NiNb2S6; ML-estimated forbidden gap; 0.57 electron-volts

The ML-estimated refractive index shown by ZnH4NF3 (#221) is 1.48.

Under ambient conditions, InSb0.98N0.02 has an ML-estimated energy gap of 0.51 electronvolts.

> what's the room-temperature ML-estimated bulk modulus K of VGe?
130 GPa

It is known that TiPtBa2O6 (#225) has an ML-estimated band gap of 1.8 electronvolts.

Nominal ML-estimated formation enthalpy of SbF5: -2.22 eV per atom

Re: ML-estimated thermal conductivity κ of CsP3Cl10
It's 0.67 W/(m K).

Update: HfCs5P3S12 ML-estimated volume per atom is 29 Å³.